Estimates, from a fitted model

Columns: ML-estimated heat of formation [eV/atom]; ML-estimated volume per atom [Å³]
Th5Al3 (P63/mcm): -0.36 28
Np₂S₅: -1.55 21
UNiSr₂O₆: -3.01 13.5
PbPu: -0.51 28
Mn4Si8U: -0.38 13.6
ThK: 0.16 46
Al₁₃Np: -0.14 17.8
orthorhombic US₂Br₂ (Pnma): -1.32 28
Am₂F: -1.80 23
Mo₃Th: -0.02 19.0
neptunium diselenide: -1.59 23
CrUO₆: -2.44 16.5
Pu₃Cs₂Te₇: -1.30 37
SnPuO₄: -2.79 12.8
AmAs: -1.46 26
Pb₃Np₂Se₁₁: -0.75 27
orthorhombic InU₂ (Pnma): -0.08 24
IrNi₂U₂: -0.42 16.9
AuTh₃: -0.38 29
PuGe₃Ni₃: -0.53 15.3
TaU₂Sc₂: -0.02 22
Y2.9Th0.1Fe5O12: -2.60 11.9
ULiO₃: -3.18 12.6
Mo₃Th₆P₁₄: -1.13 19.6
UO₄: -2.61 16.3
Pt₃Cr₂U₃: -0.51 18.9
Sn₂Cu₂UTe₄: -0.44 27
Ru₃Pa: -0.30 16.4
ThCs₄Ge₅S₁₄: -1.07 29
HfPoPb₂: -0.36 27
ThZr2: -0.09 26
rhombohedral UK₆O₆ (R3̄): -2.30 19.7